Estimates from a network trained on simulations for real and hypothetical materials:

Calculations on a (111)-oriented surface of Cu2 Pd5 Pt1 (space group P-4m2) with ML-r2SCAN meta-GGA yield a work function φ of 5.03 eV.
With ML-r2SCAN meta-GGA, we obtain for a (111)-oriented surface of Ag1 Rh1 Y2 (space group P4/mmm) a work function φ of 3.22 eV.
Calculations on the (11-29) surface of Y8Fe8TcW (space group R-3m) with ML-r2SCAN meta-GGA yield a work function φ of 3.03 eV.
Calculations on a (30-31)-oriented surface of Al1 Si1 Zr1 (space group P-6m2) with ML-r2SCAN meta-GGA yield a work function φ of 4.18 eV.